CoGaB2O6 (space group P1) was studied in ML-HSE06, where its electronic permittivity equals 4.24.
A substitutional Au atom in cubic germanium (space group No. 227) (defect formation energy minimized over growth conditions) was studied in ML-r2SCAN with HSE06 band edges (remark: further charges may be stable), where its formation energy with Fermi level in mid gap equals 1.32 eV.
The (110) surface of tetragonal AuCuGe₃ (space group No. 107) was studied in ML-r2SCAN, where its work function equals 4.50 eV.
amorphous Al₂O₃-Ta₂O₅-SiO₂ (molar ratio 61.7:25.2:13.1) was studied in ML-r2SCAN (remark: a learned potential made the glass), where its predicted gap with tail states equals 3.90 eV.
Within ML-r2SCAN, monoclinic Cu₄FeSi (space group No. 12) is found to have a predicted band gap of 0.00 eV.
monolayer WSSe (S side down) on TaN(110) was studied in ML-r2SCAN+rVV10, where its unrelaxed work of separation equals 1.47 J/m².
Se hopping between interstitial positions in monoclinic LaY₃Se₆ (space group No. 11) (path: the easiest) was studied in ML-HSE06 on a learned potential's paths, where its migration barrier equals 0.47 eV.
Within ML-r2SCAN+U, Sc and Ni on each other's sites in NiSc2O4 (space group Ima2) (charge: 0) is found to have an energy to exchange two nearby atoms of 0.28 eV.
Within ML-HSE06, rhombohedral Rh₃Ge₄O₁₂F (space group No. 146) is found to have a predicted band gap of 3.00 eV.
Within ML-r2SCAN+U and HSE06, Sr2FeNbO6 (space group Fm-3m) is found to have a static dielectric constant of 61.0.
Within ML-r2SCAN, the (31̄2̄1) surface of rhombohedral NaScTe₂ (space group No. 148) is found to have a surface energy of 0.37 J/m2.
Within ML-r2SCAN+rVV10 with HSE06 band edges, monolayer Bi2Te3 on CoSi2(110) (remark: this method failed a lab check) is found to have an electron barrier of -0.61 eV.
Within ML-r2SCAN+rVV10, the Ru(101̄0)/Bi₂Te₃ monolayer contact is found to have a unrelaxed work of separation of 3.34 J/m².
SrCu5NiF14 (space group P4/nmm) was studied in ML-r2SCAN+U, where its formation energy equals -2.22 eV/atom.
Within ML-RPBE, the (112̄0) surface of rhombohedral Co₄PdGaZn₄ (space group No. 160) is found to have an adsorption energy of C by RPBE of 2.25 eV.
A neutral missing O atom in orthorhombic CuGaAl₂O₅ (space group No. 62) (in the oxygen-rich limit) was studied in ML-r2SCAN, where its formation energy equals 5.10 eV.